Estimated by a model fitted to DFT

formula & functional & remark & work of separation [J/m²] \\
\hline
cubic Nb3Pt(110) with a hexagonal Be(10-10) overlayer & ML-estimated r2SCAN+rVV10 & - & 4.78 \\
Pnnm CuSe2(010) on Pm-3m BaMoO3(111) & ML-estimated r2SCAN+rVV10 & - & 2.43 \\
orthorhombic La3TaO7(001) with a hcp Lu(10-11) overlayer & ML-estimated r2SCAN+rVV10 & this method failed a lab check: work of separation & 2.18 \\
orthorhombic BaTiO3(100) with a cubic C(100) overlayer & ML-estimated r2SCAN+rVV10 & - & 3.06 \\
cubic K2PdCl6(111) with a trigonal MgBr2(0001) overlayer & ML-estimated r2SCAN+rVV10 & - & 0.18 \\
hexagonal Zn(0001) with a hexagonal Ta3AlC2(0001) overlayer & ML-estimated r2SCAN+rVV10 & - & 3.37 \\
rhombohedral NdAlO3(10-11) with a trigonal MgO2H2(0001) overlayer & ML-estimated r2SCAN+rVV10 & - & 0.89 \\
orthorhombic Pd3S(111) with a cubic ZrRu(100) overlayer & ML-estimated r2SCAN+rVV10 & - & 4.75 \\
P21/m Ta2Se3(10-1) on Fm-3m TaC(100) & ML-estimated r2SCAN+rVV10 & - & 0.89 \\
Au(001) on WSi-ended W5Si3(110) (W5Si3 structure) & ML-estimated r2SCAN+rVV10 & this method has passed no lab check, and failed one on pairs that react & 3.41 \\
orthorhombic Ta5B6(010) with a tetragonal Zr5Te4(100) overlayer & ML-estimated r2SCAN+rVV10 & - & 2.31 \\
rocksaline MgMoN2(10-12) with a cubic RbGeI3(100) overlayer & ML-estimated r2SCAN+rVV10 & - & 0.71 \\
aragonite-type LaBO3(100) with a C15 HfMo2(100) overlayer & ML-estimated r2SCAN+rVV10 & this method failed a lab check: work of separation & 1.73 \\
rhombohedral Bi(01-12) with a hexagonal WC(10-10) overlayer & ML-estimated r2SCAN+rVV10 & - & 1.6 \\
layered antiperovskite Na4OI2(001) with a rhombohedral BaSiF6(11-20) overlayer & ML-estimated r2SCAN+rVV10 & - & 0.22 \\
P63/mmc WSe2(0001) on P-3m1 Ba3MgNb2O9(01-11) & ML-estimated r2SCAN+rVV10 & - & 0.53 \\
P63/mmc Nb2AlC(0001) on Fm-3m Ir(111) & ML-estimated r2SCAN+rVV10 & - & 6.28 \\
Pnma Ru4Si3(001) on Fm-3m Pt(100) & ML-estimated r2SCAN+rVV10 & - & 4.41 \\
rhombohedral La2GeI2(0001) with a β-W(111) overlayer & ML-estimated r2SCAN+rVV10 & this method failed a lab check: work of separation & 0.79 \\
orthorhombic Zr3AlN(001) with a cubic CoSi(100) overlayer & ML-estimated r2SCAN+rVV10 & - & 3.55 \\
hexagonal PdTe(0001) with an orthorhombic Ni2Ge(101) overlayer & ML-estimated r2SCAN+rVV10 & - & 2.44 \\
monoclinic SrNb2O6(011) with an orthorhombic AgCu2PS4(010) overlayer & ML-estimated r2SCAN+rVV10 & - & 0.56 \\
cubic KBr(100) with a monoclinic Ta2Te3(20-1) overlayer & ML-estimated r2SCAN+rVV10 & this method failed a lab check: work of separation & 0.22 \\
Sc(0001) on InTaO4(−111) & ML-estimated r2SCAN+rVV10 & this method failed a lab check: a work of adhesion's change between two substrates & 3.7 \\
cubic InAs(110) with a rhombohedral Ga2O3(0001) overlayer & ML-estimated r2SCAN+rVV10 & - & 0.79 \\
Pm-3m Sc3InN(110) on P4/nmm HfSiS(001) & ML-estimated r2SCAN+rVV10 & - & 1.37 \\
tetragonal InBi(001) with a 1T-PdTe2(0001) overlayer & ML-estimated r2SCAN+rVV10 & - & 0.47 \\
hexagonal NbSe2(0001) with a L12 HfIr3(100) overlayer & ML-estimated r2SCAN+rVV10 & - & 2.52 \\
Ni(001) on Nb2C(0001) (anti-CdI2 structure) & ML-estimated r2SCAN+rVV10 & this method has passed no lab check, and failed one on pairs that react & 5.35 \\
cubic CoAl(100) with a tetragonal Pt3Ge(101) overlayer & ML-estimated r2SCAN+rVV10 & - & 4.43 \\
Al(111) on Sr-terminated SrMoO3(001) & ML-estimated r2SCAN+rVV10 & this method has passed no lab check, and failed one on pairs that react & 1.03 \\
C2/m Ni3Sn4(100) on P63mc CdBr2(0001) [4H polytype] & ML-estimated r2SCAN+rVV10 & this method failed a lab check: work of separation & 0.6 \\